Surrogate-model predictions

crystal	method	remark	ideal work of separation [J/m^2]
BaNbO3(110) [Pm-3m]/RuO2(110) [P4_2/mnm] interface	ML-estimated r²SCAN+rVV10	-	2.35
TaN(11-20) [P-6m2]/Fe(110) [Im-3m] interface	ML-estimated r²SCAN+rVV10	-	3.75
Pb(100) [Fm-3m]/Fe2B(001) [I4/mcm] interface	ML-estimated r²SCAN+rVV10	-	2.3
Mg(0001) on TaN(11−20) (ε-TaN structure)	ML-estimated r²SCAN+rVV10	this method has passed no lab check, and failed one on pairs that react	2.03
Zr3AlN(010) [Cmcm]/Ti2InN(10-10) [P6_3/mmc] interface	ML-estimated r²SCAN+rVV10	-	2.06
Mg2PN3(100) [Cmc2_1]/Na2O(111) [Fm-3m] interface	ML-estimated r²SCAN+rVV10	-	0.59
NbRh3(100) [Pm-3m]/Cs2S(100) [Pnma] interface	ML-estimated r²SCAN+rVV10	this method failed a lab check: work of separation	0.65
LaMg2(100) [Fd-3m]/CoGe(110) [C2/m] interface	ML-estimated r²SCAN+rVV10	-	2.87
Pd2B(110) [Pnnm]/WSi2(001) [I4/mmm] interface	ML-estimated r²SCAN+rVV10	-	2.9
ZrB2(10-11) [P6/mmm]/VN(100) [Fm-3m] interface	ML-estimated r²SCAN+rVV10	-	2.72
V3B2(201) [P4/mbm]/Co2FeSi(110) [Fm-3m] interface	ML-estimated r²SCAN+rVV10	-	5.38
P21/c Ca3WO6(10-1) on R-3c GaBO3(10-11)	ML-estimated r²SCAN+rVV10	-	1.4
MgBe2N2(10-11) [P-3m1]/CaS(100) [Fm-3m] interface	ML-estimated r²SCAN+rVV10	-	0.47
V(110) in contact with bismite-structured Bi2O3(010)	ML-estimated r²SCAN+rVV10	this method failed a lab check: a work of adhesion's change between two substrates	2.23
PtSe2(0001) [P-3m1]/Ni2In3(0001) [P-3m1] interface	ML-estimated r²SCAN+rVV10	-	0.76
Al(001) in contact with rutile-structured SnO2(101)	ML-estimated r²SCAN+rVV10	this method failed a lab check: a work of adhesion's change between two substrates	2.75